Estimates, from a fitted model

Columns: ML-estimated forbidden gap [eV]; ML-estimated thermal conductivity [W/(m K)]
K₃Na₄InSn₃Te₁₁ = 1.22, 0.477
ZrMnO4 = 1.86, 4.84
SnCuGeSe₄ = 1.01, 1.05
Li₂CdH₄(SO₅)₂ = 6.05, 1.30
AsO₈N₄Cl = 3.40, 1.77
VNi0.3Zn1.7BiO6 = 2.29, 1.49
EuScCsS3 = 2.04, 1.29
CaLa₁.₈Sm₀.₂C₃O₁₀ = 6.30, 1.91
TlV3S2O12 = 1.88, 1.92
As₀.₉₇Fe₀.₀₃I₃ = 2.26, 0.67
Cd₀.₁₁Hg₀.₈₉Te = 0.15, 0.90
CsCdBi = 0.10, 0.99
Cd₀.₉₈Hg₀.₀₂Te = 1.37, 3.17
KYbCuS₃ = 1.48, 1.43
ZnAg2GeS4 = 2.54, 0.74
KGaTe₂ = 1.65, 1.27
In₀.₈₃Ni₀.₁₇TaO₄ = 4.30, 4.00
GdInS3 (Pnma) = 1.67, 1.12
CdAg2Sn2Se6 = 1.15, 0.53
Si₆Te₁₀Hg = 1.32, 1.15
CaCoSeO = 1.76, 2.99
Al₂SbTe₄ (P4/nnc, tetragonal) = 1.21, 0.93
RbAl₀.₂Lu₀.₈S₂ = 3.62, 1.35
In₀.₀₁Ga₀.₀₁Sn₁.₀₁Te₀.₉₇Se₀.₀₃ = 0.26, 1.91